# Surrogate-model predictions

When ZnGa2O4(111) (Fd-3m) with a Ta6S(001) (C2/c) overlayer is calculated with ML-r2SCAN+rVV10 with HSE06 band edges (remark: this method failed a lab check), the Schottky barrier Φ_n is 0.05 eV.
When Fm-3m Au(100) on Ia-3 Sc2O3(110) is calculated with ML-r2SCAN+rVV10 with HSE06 band edges (remark: this method failed a lab check), the Schottky barrier Φ_n is 2.96 eV.
We ran ML-r2SCAN+rVV10 with HSE06 band edges on Si3N4(10-10) (P31c) with a Ta(110) (Im-3m) overlayer (remark: this method failed a lab check) and found that its Schottky barrier Φ_n is 3.60 eV.
We ran ML-r2SCAN+rVV10 with HSE06 band edges on ScPdSb(110) (F-43m) with a TaIr3(111) (Pm-3m) overlayer (remark: this method failed a lab check) and found that its Schottky barrier Φ_n is 0.39 eV.
We ran ML-r2SCAN+rVV10 with HSE06 band edges on KLaTe2(01-12) (R-3m) with a NiAl(111) (Pm-3m) overlayer (remark: this method failed a lab check) and found that its Schottky barrier Φ_n is 0.64 eV.
When Ba5Ta4O15(0001) (P-3m1) with a Ti3AlC(100) (Pm-3m) overlayer is calculated with ML-r2SCAN+rVV10 with HSE06 band edges (remark: this method failed a lab check), the Schottky barrier Φ_n is 0.37 eV.
We ran ML-r2SCAN+rVV10 with HSE06 band edges on PbTiO3(100) (Pm-3m) with a Bi4Se3(0001) (R-3m) overlayer (remark: this method failed a lab check) and found that its Schottky barrier Φ_n is 1.04 eV.
When Sr2NF(10-14) (R-3m) with a C(0001) (P63/mmc) overlayer is calculated with ML-r2SCAN+rVV10 with HSE06 band edges (remark: this method failed a lab check), the Schottky barrier Φ_n is 2.08 eV.
When AlN(11-20) (P63mc) with a ScB2(0001) (P6/mmm) overlayer, coincidence cell 4 is calculated with ML-r2SCAN+rVV10 with HSE06 band edges (remark: this method failed a lab check), the Schottky barrier Φ_n is 2.25 eV.
When Ho2O2Se(0001) (P-3m1) with a Ru5Si3(100) (Pbam) overlayer is calculated with ML-r2SCAN+rVV10 with HSE06 band edges (remark: this method failed a lab check; 4f levels left out), the Schottky barrier Φ_n is 1.67 eV.
When Fm-3m Ca(100) on I41/a NbO2(101) is calculated with ML-r2SCAN+rVV10 with HSE06 band edges (remark: this method failed a lab check), the Schottky barrier Φ_n is 0.30 eV.
We ran ML-r2SCAN+rVV10 with HSE06 band edges on NdScO3(101) (Pnma) with a LaCuO3(10-14) (R-3c) overlayer (remark: this method failed a lab check; 4f levels left out) and found that its Schottky barrier Φ_n is 4.36 eV.
We ran ML-r2SCAN+rVV10 with HSE06 band edges on Cmcm Pd3S(001) on R-3m Ba3V2O8(0001) (remark: this method failed a lab check) and found that its Schottky barrier Φ_n is 2.07 eV.
When Li2Te(111) (Fm-3m) with a Ni3S2(10-11) (R32) overlayer is calculated with ML-r2SCAN+rVV10 with HSE06 band edges (remark: this method failed a lab check), the Schottky barrier Φ_n is 1.99 eV.
We ran ML-r2SCAN+rVV10 with HSE06 band edges on SnO2(100) (P42/mnm) with an YPt3(110) (Pm-3m) overlayer (remark: this method failed a lab check) and found that its Schottky barrier Φ_n is -0.20 eV.
When BN(110) (F-43m) with a Co2MnAl(100) (Fm-3m) overlayer is calculated with ML-r2SCAN+rVV10 with HSE06 band edges (remark: this method failed a lab check), the Schottky barrier Φ_n is 3.15 eV.
We ran ML-r2SCAN+rVV10 with HSE06 band edges on AlN(10-10) (P63mc) with a Fe4N(100) (Pm-3m) overlayer (remark: this method failed a lab check) and found that its Schottky barrier Φ_n is 2.99 eV.
When ZnGa2S4(100) (I-4) with a Mo(110) (Im-3m) overlayer is calculated with ML-r2SCAN+rVV10 with HSE06 band edges (remark: this method failed a lab check), the Schottky barrier Φ_n is 1.69 eV.
We ran ML-r2SCAN+rVV10 with HSE06 band edges on BaMoO4(001) (I41/a) with a WP2(111) (Cmc21) overlayer (remark: this method failed a lab check) and found that its Schottky barrier Φ_n is 1.19 eV.
We ran ML-r2SCAN+rVV10 with HSE06 band edges on ZrGeO4(001) (I41/a) with a Ti(0001) (P63/mmc) overlayer (remark: this method failed a lab check) and found that its Schottky barrier Φ_n is 1.02 eV.
When SiC(111)B (F-43m) with a ScRh3(100) (Pm-3m) overlayer is calculated with ML-r2SCAN+rVV10 with HSE06 band edges (remark: this method failed a lab check), the Schottky barrier Φ_n is 0.45 eV.
We ran ML-r2SCAN+rVV10 with HSE06 band edges on I4/mmm NbPd3(001) on Fm-3m Na2S(111) (remark: this method failed a lab check) and found that its Schottky barrier Φ_n is 0.21 eV.
We ran ML-r2SCAN+rVV10 with HSE06 band edges on CoCr2O4(100) (Fd-3m) with a MoO2(101) (P42/mnm) overlayer (remark: this method failed a lab check) and found that its Schottky barrier Φ_n is 1.98 eV.
When PrOSe(110) (Cmce) with a Nd(0001) (P63/mmc) overlayer is calculated with ML-r2SCAN+rVV10 with HSE06 band edges (remark: this method failed a lab check; 4f levels left out), the Schottky barrier Φ_n is 0.46 eV.
We ran ML-r2SCAN+rVV10 with HSE06 band edges on Y2O3(110) (Ia-3) with a RuO2(101) (P42/mnm) overlayer (remark: this method failed a lab check) and found that its Schottky barrier Φ_n is 3.07 eV.
We ran ML-r2SCAN+rVV10 with HSE06 band edges on BeTe(110) (F-43m) with a Fe(110) (Im-3m) overlayer (remark: this method failed a lab check) and found that its Schottky barrier Φ_n is 1.07 eV.
We ran ML-r2SCAN+rVV10 with HSE06 band edges on MgAl2O4(110) (Fd-3m) with a CuTe(001) (Pmmn) overlayer (remark: this method failed a lab check) and found that its Schottky barrier Φ_n is 4.27 eV.
When GaN(11-20) (P63mc) with a NbAs(101) (I41md) overlayer is calculated with ML-r2SCAN+rVV10 with HSE06 band edges (remark: this method failed a lab check), the Schottky barrier Φ_n is 0.96 eV.
When SiO2(100) (P41212) with an Ag2F(10-10) (P-3m1) overlayer is calculated with ML-r2SCAN+rVV10 with HSE06 band edges (remark: this method failed a lab check), the Schottky barrier Φ_n is 3.89 eV.
We ran ML-r2SCAN+rVV10 with HSE06 band edges on MgO2H2(0001) (P-3m1) with an YZn(100) (Pm-3m) overlayer (remark: this method failed a lab check) and found that its Schottky barrier Φ_n is 1.50 eV.
When P6/mmm TaB2(0001) on P63/mmc MoSe2(0001) is calculated with ML-r2SCAN+rVV10 with HSE06 band edges (remark: this method failed a lab check), the Schottky barrier Φ_n is 0.61 eV.
When AlGaAs2(100) (P-4m2) [zincblende (110)] with a Ru(10-11) (P63/mmc) overlayer is calculated with ML-r2SCAN+rVV10 with HSE06 band edges (remark: this method failed a lab check), the Schottky barrier Φ_n is 0.64 eV.